Rough figures, taken from calculations and perturbed at random

crystal  symmetry  system  method  result
baddeleyite-type HfO2  -  Nb on the Hf site  approximate HSE06  transition level above valence band (+1/0) 3.69 eV
α-Al2O3  R-3c  complex of a single Zn atom replacing Al and Ga on the Al sublattice at nearest-neighbour separation  approximate HSE06  ε(+1/0) above the valence band maximum 0.65 eV